Approximate values from a learned model for known or invented materials (not calculations)

Al–Si–B–O glass (22.9 at.% Al, 9.2 at.% Si, 6.1 at.% B and 61.8 at.% O)
functional: ML-r2SCAN with HSE06's shift
remark: a learned potential made the glass; this method failed a lab check
predicted Tauc band gap: 6.24 eV